These calculated values have been blurred a little, so none is exact.

In this work, the unrelaxed work of adhesion for 1L-GaS supported on PdTe₂ at the approximate r2SCAN+rVV10 level is 0.00 J m-2.
Question: For a complex of a missing Al atom and Zr on the Al site in wurtzite AlN (remark: v_Al can rearrange into a lower defect), what is the pair binding energy ((Zr_Al–v_Al)⁻ from Zr_Al⁺ + v_Al²⁻, positive if bound) in approximate PBE0? Answer: about 1.8 eV.
Method: approximate HSE06; property: pair binding energy (neutral defects, positive if bound); structure: an oxygen divacancy in Si₂N₂O (Cmc2₁); value: about 0.0 eV.
For v_Ir-mediated Mn_Ir diffusion in fcc Ir, approximate r²SCAN gives the activation energy of diffusion as 4.45 eV.
The approximate r²SCAN prediction for the (2-/4-) CTL above the VBM of a complex of Zn on the Al site and Si on the Al site in corundum (Al₂O₃) (remark: some electrons of Si_Al–Zn_Al(-4) may be the host's own; Si_Al–Zn_Al(-4) may not be converged) is about 7.49 eV.
Modelling nickel in cobalt at 400 K with approximate r²SCAN, one finds that the grain boundary segregation free energy is -0.5 eV.
The entry for In in place of Al or Ga at the interface of AlAs on GaAs(001) (0.78×10¹⁴ per cm²) records the approximate r²SCAN segregation energy E_seg from the GaAs interior as about 0.0 eV.
